Predictions of a model fitted to DFT for known or invented materials (not calculations):

When CuPd (110) on Ti2N (111) is calculated with ML-r2SCAN+rVV10 (remark: this method failed a lab check), the work of separation is 3.32 J/m². When V(F) in monoclinic KBa6LaZn2F20 in P2_1/c is calculated with ML-DD-RSH-CAM (remark: further charges may be stable), the transition level above valence band (+1/0) is 8.28 eV. We ran ML-r2SCAN+rVV10 on rutile CoF2 (100) with an orthorhombic Cu3Ge (100) overlayer (remark: this method failed a lab check) and found that its work of separation is 0.69 J/m². When hexagonal Ti2TaAlC2 in P6_3/mmc is calculated with ML-r2SCAN+rVV10, the predicted band gap is 0.00 eV. When non-crystalline 77.5SiO2-15.6Al2O3-6.9GeO2 (mol%) is calculated with ML-r2SCAN+rVV10 (remark: a learned potential made the glass), the density is 2.44 g/cm³. When non-crystalline 69.3CaO-13.7Al2O3-9.8Ga2O3-7.2In2O3 (mol%) is calculated with ML-r2SCAN with HSE06's shift (remark: a learned potential made the glass; this method failed a lab check), the predicted Tauc gap is 4.06 eV. We ran ML-RPBE on monoclinic Ta3Al2Si4(0 0 1) surface in C2 and found that its adsorption energy of COOH by RPBE is -1.45 eV. When monoclinic YO2 in C2/m is calculated with ML-HSE, the electronic permittivity is 3.62. When tetragonal Co2MnIn(1 1 3) surface in P4/mmm is calculated with ML-r²SCAN, the adsorption energy of CH3 by r2SCAN is 0.30 eV. We ran ML-r²SCAN on orthorhombic LiMg6Si2Hg2Ge4Pd3 in Imm2 and found that its phonon-limited resistivity at 300 K is 24.9 μΩ cm. When Rb3NbIrF13 in P-1 is calculated with ML-r²SCAN, the hole mass is 48 m_e. When monoclinic Y2Ag4InGa3 in C2/m is calculated with ML-r²SCAN, the predicted band gap is 0.00 eV. We ran ML-r2SCAN and HSE06 on tetragonal Na2B4O7 in I-42m and found that its static permittivity is 5.47. When triclinic MnV4Cu3O14 in P1 is calculated with ML-r2SCAN+U, the mean electron mass is 8.3 m_e. When the ZnCdSe (Zn fraction 0.3125)/In0.625Al0.375As0.75Sb0.25 heterojunction on In0.6875Ga0.3125As(001) is calculated with ML-HSE06 + SOC (remark: this method failed a lab check), the electron barrier from the first layer into the second is 0.27 eV. We ran ML-r2SCAN+rVV10 with HSE06 band edges on Fm-3m NaCl(100) on I4/mmm SnF4(001) and found that its valence offset (film less substrate) is 4.45 eV.